Rough figures, taken from calculations and perturbed at random.

Approximate HSE06 puts the binding energy (positive if they attract) (P_C(+1) + C_i(+2) → P_C–C_i(+3)) for a native C interstitial neighboring C-site P (C_i–P_C) in 4H-silicon carbide (remark: P_C–C_i(+3) has rearranged away from the named sites) at about -0.61 eV.
For a system consisting of S_i diffusion in rutile tin dioxide (P42/mnm, charge state +2), the approximate r2SCAN upper bound on the migration barrier (in all three dimensions) is 1.48 eV.
Approximate HSE06 | Zn-site Na neighboring O-site N (Na_Zn–N_O) in wurtzite zinc oxide (P63mc) (remark: N_O–Na_Zn(+4) may not be converged) | metastable transition level below conduction band (+4/+3) | about 1.99 eV
The predicted partition energy (inside Ge less inside Si) for substitutional P on Ge or Si sites at the Ge/Si(111) interface (1.95 x 10^14 cm^-2), using approximate HSE06, is about 0.36 eV.
Checked the approximate r2SCAN+rVV10 with HSE06 band edges hole barrier from the lower sheet into the upper for a WSe2/In2Se3-oct heterobilayer (remark: unreliable, as it has next to no gap; this method failed a lab check: barrier for holes) and got about -1.32 eV.
[approximate HSE06] The transition level above valence band (-4/-5) for Zr-site Y neighboring Hf-site W (Y_Zr–W_Hf) in monoclinic ordered Hf0.5Zr0.5O2 (Pc, atomically ordered alloy) (remark: some electrons of W_Hf–Y_Zr(-4) may be the host's own; some electrons of W_Hf–Y_Zr(-5) may be the host's own) is 5.20 eV.
